Compound & Symmetry & Case & Method & Remark & Result \\
\hline
KYSiS4 & P21 & - & ML-r2SCAN+rVV10 & - & me* 1.4 m_0 \\
MoGa & P-6m2 & - & ML-r²SCAN & - & heat of formation 0.0 eV atom⁻¹ \\
CsScSe2 & R3m & - & ML-r²SCAN & - & hole eff. mass 0.7 m_0 \\
Ca2CoGa3 & P63/mmc & (10-10) face & ML-r²SCAN & - & vacuum work function 2.8 eV \\
AlGe3B3SbN3 & Cc & - & ML-HSE & - & predicted band gap 0.7 eV \\
Zr5C3Se2 & R-3m & (01-18) face & ML-GGA-PBEsol & - & specific surface energy 1.7 J/m² \\
Na4Sr3CaTl4Cl24 & Pc & - & ML-r2SCAN+rVV10 & without LO-TO splitting & highest phonon wavenumber at q = 0 (without LO–TO splitting) 299 cm^-1 \\
SrAg2CoF8 & P1 & - & ML-r2SCAN+U & - & heat of formation -2.3 eV atom⁻¹ \\
CsBiSO4 & P-3m1 & (01-12) face, from the bulk band edges & ML-HSE & - & valence band maximum below the vacuum level 6.0 eV \\
CrHfSbO6 & Pnc2 & - & ML-r2SCAN+U & - & rigidity modulus 108 GPa \\
Y3Mg2Ge3S & R3 & (3-2-12) surface & ML-r²SCAN & - & vacuum work function 3.6 eV \\
Ca2N–single-layer WSSe (Se side down) interface & - & - & ML-r2SCAN+rVV10 with HSE06 band edges & this method failed a lab check & barrier height ΦBn 0.5 eV \\
SrTi8Bi2O10 & F-43m & - & ML-HSE & - & predicted band gap 0.1 eV \\
NdCuAg & C2/m & - & ML-GGA-PBEsol & 4f levels left out & predicted band gap 0.0 eV \\
BiGaS3 & Ama2 & Ga and Bi on each other's sites, charge: 0 & ML-r2SCAN+rVV10 & - & energy cost of swapping two nearby atoms 1.4 eV \\
Fm-3m BaF2(110) on R3c LiTaO3(11-20) & - & - & ML-r2SCAN+rVV10 with HSE06 band edges & - & valence band offset Ev(BaF2) − Ev(LiTaO3) -1.7 eV \\
rock salt-structured KBr(001)–Pd(111) interface & - & - & ML-r2SCAN+rVV10 with HSE06 band edges & - & barrier height ΦBn 2.5 eV \\
Ca2PdSn & P4/mmm & - & ML-r²SCAN & - & heat of formation -0.7 eV atom⁻¹ \\
Ba4O3 & R-3m & - & ML-r²SCAN & - & ρ(300 K) 67 uOhm cm \\
MgZnTeS & R3m & Te vacancy, at the defect's most favorable μ limit & ML-r2SCAN with HSE06 band edges & further charges may be stable & formation energy with the Fermi level at midgap 2.4 eV \\
Y4C3 & I-43d & (100) face, from the bulk band edges & ML-r²SCAN & - & valence band maximum below the vacuum level 3.0 eV \\
ZrO2(001) (tetragonal zirconia type)–Cd(0001) interface & - & - & ML-r2SCAN+rVV10 with HSE06 band edges & - & barrier height ΦBn 0.8 eV \\
ScPt7 & P2/m & - & ML-r²SCAN & - & rigidity modulus 77 GPa \\
Pm2Ti4CoC2 & P-3m1 & - & ML-r²SCAN & - & rigidity modulus 48 GPa \\